Surrogate-model predictions

β-Ga2O3, interstitial O beside As at an O site
functional: ML-estimated HSE06
binding energy in the neutral charge state: 1.18 eV